Estimates from a network trained on simulations for possibly hypothetical materials (not first-principles results)

ML-r²SCAN+rVV10 with HSE06 band edges predicts that F-43m CdTe(110) on a Pm-3m SrTiO₃(100) substrate has a valence offset (film less substrate) of 2.19 eV.

ML-r²SCAN+rVV10 with HSE06 band edges predicts that Fm-3m Mg2Ge(110) on I-42d CuAlTe2(001) has a valence offset (film less substrate) of 0.54 eV.

ML-r²SCAN+rVV10 with HSE06 band edges predicts that R-3m RbLuSe2(10-14) on Fddd RuAl2(111) has a valence offset (film less substrate) of -2.08 eV.

ML-r²SCAN+rVV10 with HSE06 band edges predicts that P-4m2 AlInP₂(001) [zincblende (100)] on a Pm-3m CsSrBr₃(100) substrate has a valence offset (film less substrate) of 2.03 eV.

ML-r²SCAN+rVV10 with HSE06 band edges gives Pm-3m Ca3SnO(100) on P-3m1 CaCd2Sb2(0001) a valence offset (film less substrate) of 0.96 eV.

ML-r²SCAN+rVV10 with HSE06 band edges gives R-3m KLuS2(10-14) on R3m MoSe2(0001) a valence offset (film less substrate) of -0.11 eV.

ML-r²SCAN+rVV10 with HSE06 band edges gives P-3m1 SrMg₂As₂(10-11) on a P6₃mc GaN(10-10) substrate a valence offset (film less substrate) of 1.41 eV.

ML-r²SCAN+rVV10 with HSE06 band edges gives Pca2₁ Bi₂MoO₆(100) on an Immm CsS(011) substrate a valence offset (film less substrate) of -2.25 eV.

ML-r²SCAN+rVV10 with HSE06 band edges gives Pm-3m SrTiO₃(110) on a F-43m InP(100) substrate a valence offset (film less substrate) of -2.48 eV.

ML-r²SCAN+rVV10 with HSE06 band edges predicts that Pnma CaSnO₃(010) on an I-42d AgAlS₂(101) substrate has a valence offset (film less substrate) of -2.10 eV.

ML-r²SCAN+rVV10 with HSE06 band edges predicts that F-43m BeTe(111)A on a P6₃mc AlN(10-10) substrate has a valence offset (film less substrate) of 2.43 eV.

ML-r²SCAN+rVV10 with HSE06 band edges predicts that P-31m BaSb₂O₆(10-11) on a P6₃mc ZnO(10-10) substrate has a valence offset (film less substrate) of -1.50 eV.

ML-r²SCAN+rVV10 with HSE06 band edges predicts that Pn-3m SiC₂N₄(110) on a Fm-3m Tl₂PtCl₆(110) substrate, coincidence cell 2 has a valence offset (film less substrate) of 0.19 eV.

ML-r²SCAN+rVV10 with HSE06 band edges predicts that Pna2₁ CdP₂(100) on a F-43m ScPtSb(100) substrate has a valence offset (film less substrate) of -1.33 eV.

ML-r²SCAN+rVV10 with HSE06 band edges gives Pnma Ca₂SiO₄(100) on a F-43m InP(110) substrate a valence offset (film less substrate) of -1.87 eV.

ML-r²SCAN+rVV10 with HSE06 band edges gives Pnma BaCO₃(101) on a P6₃mc InN(0001)A substrate a valence offset (film less substrate) of -2.01 eV.